Learned estimates of DFT results for possibly hypothetical materials (not simulated directly).

Zr₃SnZn (Cmcm) by ML-DFT (r2SCAN) → cohesive energy with spin-orbit coupling 4.7 eV/atom
C₁₂H₃₂N₂O₂₀Nb₄Sn₆ (P1̄) by ML-r2SCAN+rVV10 → formation energy with spin-orbit coupling -0.9 eV/atom